ML-r2SCAN+rVV10 gives the orthorhombic Ag<sub>2</sub>SiS<sub>2</sub>Se (1 0 0) surface (space group No. 36) an ionization energy of 5.82 eV.

ML-r2SCAN meta-GGA predicts that the (1 0 0) surface of monoclinic Sr<sub>5</sub>O<sub>2</sub>(SO<sub>3</sub>)(SO<sub>4</sub>) (space group No. 4) has an ionization energy of 4.10 eV.

ML-r2SCAN meta-GGA predicts that the monoclinic CaInGeN<sub>3</sub> (1 0 1) surface (space group No. 4) has an ionization energy of 4.23 eV.

ML-r2SCAN meta-GGA gives the tetragonal BaCe<sub>2</sub>CoS<sub>5</sub> (0 0 1) surface (space group No. 140) an ionization energy of 4.36 eV.

ML-r2SCAN meta-GGA predicts that the triclinic Fr<sub>4</sub>MoO<sub>5</sub> (0 0 1) surface (space group No. 2) has an ionization energy of 2.77 eV.

ML-r2SCAN meta-GGA predicts that the rhombohedral Hf<sub>3</sub>TiSn<sub>4</sub>O<sub>12</sub> (3-2-12) surface (space group No. 148) has an ionization energy of 5.40 eV.

ML-r2SCAN+rVV10 gives the tetragonal Cd<sub>3</sub>ZnTe<sub>4</sub> (0 0 1) surface (space group No. 121) an ionization energy of 5.41 eV.

ML-r2SCAN meta-GGA predicts that the (101) surface of KAgO (space group I4/mmm) has an ionization energy of 3.16 eV.